Surrogate-model predictions

sinoite (disilicon dinitride oxide), I–F defect pair (IN–FN) | surrogate HSE | binding energy (positive if they attract) (between neutral defects): 1.26 eV
wurtzite gallium(III) nitride [P6_3mc, No. 186], Se–Ca defect pair (SeN–CaGa) | ML-HSE | binding energy (positive if they attract) (between neutral defects): 3.11 eV
wurtzite beryllia [P6_3mc, No. 186], Co–Cl defect pair (Co(i)–Cl(i)) | estimated HSE | binding energy (positive if they attract) (Cl_i(-1) + Co_i(0) → Cl_i–Co_i(-1)): 1.28 eV
zinc-blende indium(III) phosphide, interstitial I (I(i)) diffusion, singly positive | ML-predicted r²SCAN | migration barrier: 1.06 eV
alpha-aluminium oxide, H–Cu defect pair (H(i)–Cu(i)) | ML-estimated HSE | binding energy (positive if they attract) (Cu_i(+1) + H_i(+1) → Cu_i–H_i(+2)): 0.04 eV
zinc-blende ZnSe, Se-vacancy-assisted migration of Se-site Te, net charge 0 | ML-predicted r²SCAN | migration barrier: 2.39 eV
monoclinic zirconium oxide [P2_1/c, No. 14], K–vacancy defect pair (K(i)–V(O)) | estimated HSE | binding energy (positive if they attract) (v_O(0) + K_i(+1) → v_O–K_i(+1)): 0.59 eV
SnO2 [P42/mnm], C migration by the interstitial mechanism, rutile, charge 0 | ML-predicted r²SCAN | migration barrier: 1.65 eV
bixbyite indium sesquioxide [Ia-3, No. 206], N–Re defect pair (N(i)–Re(In)) | surrogate HSE (remark: shallow levels aren't counted) | transition level above valence band (+5/+4): 0.27 eV
beta-Ga2O3 [C2/m], K on Ga's site next to a vacancy of Ga | estimated HSE (remark: shallow levels aren't counted) | transition level above valence band (0/-1): 1.71 eV
hexagonal La2O3 [P-3m1], C on O's site next to interstitial Li | ML-estimated HSE (remark: shallow levels aren't counted) | transition level below conduction band (0/-1): 1.94 eV
HfO2 [Pca21], Fe on Hf's site next to Mg on Hf's site | estimated HSE (remark: shallow levels aren't counted) | transition level below conduction band (-2/-3): 4.29 eV